Estimates, from a fitted model

# ML-estimated bulk modulus [GPa]
Sr2LiScY3.2B0.8O10 is 125
SmGdS3 is 80
Sb3TeBr is 30.6
NbB4 is 259
KSrH3 is 23.5
ZrCu2 is 123
Mg0.92Ca0.08Cr2O4 is 190
ZnIr2C4N4 is 70
NH4P4O6I0.3Br0.7 is 18.5
Ta0.79Zr0.21C (Fm-3m) is 311
Ni2I is 53
LaO3Sn is 114
Sm2Fe4O9 is 154
NiTi2O2(SbO4)2 is 180
Ba0.01Ca0.99Te is 41.4
LiFe4P12 is 145
Rb0.2K0.8NiBr3 (P63/mmc) is 17.9
NdFe10Ta2 is 147
TiGaRuO5 is 176
Nb3Sn0.81Au0.09 is 168
NaCu0.13Sn1.87O4 is 118
Si3Zn2GeO10 is 123
GdNNi2Si2 is 150
Pb2MgSi2O7 is 79